# Neural-network predictions for materials that may not exist (not calculations)

Rb2AgCrS4 (Fddd); ML-r²SCAN+rVV10; electron mass (along c): 11.5 m_e
bismuth(III) carbonate (Cm); ML-DFT (r2SCAN); electron mass (along c): 1.10 m_e
SrGaInO4 (Pca21); ML-DFT (r2SCAN); electron mass (along c): 0.34 m_e
CsCuHfS3 (Cmcm); ML-DFT (r2SCAN); electron mass (along c): 2.49 m_e
HfP2Se6 (Fdd2); ML-r²SCAN+rVV10; electron mass (along c): 1.23 m_e
Cu2RuSiSe4 (Pmn21); ML-DFT (r2SCAN); electron mass (along c): 1.15 m_e
Pu2SiBr6 (P63mc); ML-DFT (r2SCAN); electron mass (along c): 25.5 m_e
K3Gd2C3O9F3 (P21); ML-DFT (r2SCAN); electron mass (along c): 32 m_e
RbSbCl4 (C2/c); ML-r²SCAN+rVV10; electron mass (along c): 1.33 m_e
Na4P2Se6 (C2/m); ML-r²SCAN+rVV10; electron mass (along c): 0.56 m_e
K3Ho(BO3)2 (P-3m1); ML-DFT (r2SCAN); electron mass (along c): 0.52 m_e
Bi2HgSe4 (C2/m); ML-r²SCAN+rVV10; electron mass (along c): 0.38 m_e
Mn4BePtO9 (P-1); ML-DFT (r2SCAN); electron mass (along c): 2.16 m_e
tantalum oxytrifluoride (P42/mnm); ML-r²SCAN+rVV10; electron mass (along c): 0.39 m_e
Sr8MgBi3SbAs2 (Pna21); ML-r²SCAN+rVV10; electron mass (along c): 0.41 m_e
Bi2TeSe2 (R-3m); ML-r²SCAN+rVV10; electron mass (along c): 0.73 m_e